Throughout this document, values are a machine-learned model's estimates of what the named functional would produce, not calculations or measurements. Some random noise has been added.

For Zn at an interstitial site at the interface of Si(001) with an overlayer of amorphous Hf0.6Mg0.4O1.6 (remark: an idealized interface; a learned potential made the glass), the ML-predicted r2SCAN dopant segregation energy is about -1.6 eV.
For Al on a host lattice site located at the Si(001)/Pt3Sn (relaxed from COD 1523555) boundary (remark: an idealized interface), we find the ML-predicted r2SCAN segregation energy to be -1.7 eV.
For the energy of segregation (dopant at the optimal interface site minus dopant in the semiconductor) of an extra Ti atom between lattice sites in the interfacial region of Li/SiGe(001) (remark: an idealized interface), ML-predicted r2SCAN yields -0.6 eV.
For a system consisting of the CoSi/SiGe(110) heterointerface hosting an interstitial C atom (remark: an idealized interface), the ML-predicted r2SCAN best-site segregation energy is -2.15 eV.
Note on an interface between TaIr3 and Si(001) containing a substitutional Sb atom (remark: an idealized interface): minimum segregation energy (interface minus semiconductor interior, at the most favourable site) with ML-predicted r2SCAN is about -0.8 eV.
Evaluating the dopant segregation energy (best interface site relative to the semiconductor interior, negative if the interface is preferred) for an interstitial Au atom at the boundary between Si(111) and a film of Mo3Ge (remark: an idealized interface) with ML-predicted r2SCAN gives -2.0 eV.
According to ML-predicted r2SCAN, the interface segregation energy for Au at an interstitial site at the buried interface of BaGe-covered Si(001) (remark: an idealized interface) equals about -3.3 eV.
The entry for the Se_Ge substitutional defect placed at the Zn-on-Ge(001) interface (remark: an idealized interface) records the ML-predicted r2SCAN segregation energy (final minus initial energy as the dopant leaves the semiconductor interior for the best interface site) as -2.68 eV.
Turning to H at an interstitial site at the Si(001) face beneath a layer of Co (remark: an idealized interface), the ML-predicted r2SCAN solute segregation energy (energy with the dopant at its preferred interface site less that with it in the semiconductor) amounts to -1.45 eV.
Here the dopant segregation energy for Ga at a site normally held by Ge sitting between the IrGe film and the Ge(110) surface (remark: an idealized interface) is given by ML-predicted r2SCAN as about -0.8 eV.
With the ML-predicted r2SCAN functional, the segregation energy per atom (most stable interface position minus a position inside the semiconductor) for Te on the Si sublattice where amorphous SiO2 meets Si(001) (remark: an idealized interface; a learned potential made the glass) works out to about -1.0 eV.
The ML-predicted r2SCAN prediction for the segregation energy of the CaSi (CrB type)/Si(110) heterointerface hosting Mg on the Si sublattice (remark: an idealized interface) is about -1.57 eV.
Entry for an interface between Hf2Au (relaxed from COD 1510176) and Si(110) containing a substitutional Ge atom (remark: an idealized interface): ML-predicted r2SCAN segregation energy (energy change on moving the dopant from inside the semiconductor to its most stable interface site) = about 0.2 eV.
Using ML-predicted r2SCAN, we find that the solute segregation energy (energy with the dopant at its preferred interface site less that with it in the semiconductor) for the Te_Si substitutional defect placed at the Ni2Si-on-SiGe(001) interface (remark: an idealized interface) is -2.1 eV.
As for the Ga_Ge substitutional defect at the junction of Nb3Ga and Ge(110) (remark: an idealized interface), the solute segregation energy (energy with the dopant at its preferred interface site less that with it in the semiconductor) with ML-predicted r2SCAN comes out at about -0.4 eV.
The predicted solute segregation energy (energy with the dopant at its preferred interface site less that with it in the semiconductor) for Hf at an interstitial site sitting between the amorphous Sc0.9Hf0.1O1.55 film and the Si(001) surface (remark: an idealized interface; a learned potential made the glass), using ML-predicted r2SCAN, is about -1.78 eV.
